Approximate values from a learned model for real and hypothetical materials

Formula	Functional	Remark	Interfacial cleavage energy [J/m2]
Sb(0001)/ilmenite-type MgTiO₃(101̄4) interface	ML-r2SCAN+rVV10	this method failed a lab check	0.34
Ti(0001) on Ta2C(01−12) (anti-CdI2 structure)	ML-r2SCAN+rVV10	this method failed a lab check	4.46
Fe(110)/ThH2-type Pt₂Si(100) interface	ML-r2SCAN+rVV10	this method failed a lab check	4.04
Tl(0001)/olivine-type BeAl₂O₄(100) interface	ML-r2SCAN+rVV10	this method failed a lab check	0.95
TiN(001)/Mn5Si3-type Ti₅Si₃(101̄0) interface	ML-r2SCAN+rVV10	this method failed a lab check	2.02
Nb(110) on BiOCl(001) (matlockite structure)	ML-r2SCAN+rVV10	this method failed a lab check	0.88
TiAl(101)/In₂O₃(110) (bixbyite type) interface	ML-r2SCAN+rVV10	this method failed a lab check	2.84
Sn(100) on Nb2C(01−11) (anti-CdI2 structure)	ML-r2SCAN+rVV10	this method failed a lab check	2.36
Nb(110) on Y2SiO5(001) (X2 oxyorthosilicate structure)	ML-r2SCAN+rVV10	this method failed a lab check	1.42
CoAl(110) on Ni2B(101) (CuAl2 structure)	ML-r2SCAN+rVV10	this method failed a lab check	4.17
Ca(111)/Co2Si-type Ni₂Si(101) interface	ML-r2SCAN+rVV10	this method failed a lab check	2.56
Au(001)/rock salt-type CaO(001) interface	ML-r2SCAN+rVV10	this method failed a lab check	0.87
Be(0001) on TaN(001) (rock salt structure)	ML-r2SCAN+rVV10	this method failed a lab check	2.63
Ni(111)/Zr-terminated 211 MAX-type Zr₂SnC(0001) interface	ML-r2SCAN+rVV10	this method failed a lab check	4.78
Tl(0001) on CaWO4(001) (scheelite structure)	ML-r2SCAN+rVV10	this method failed a lab check	0.33
Ni(111)/orthorhombic perovskite-type LaGaO₃(010) interface	ML-r2SCAN+rVV10	this method failed a lab check	2.28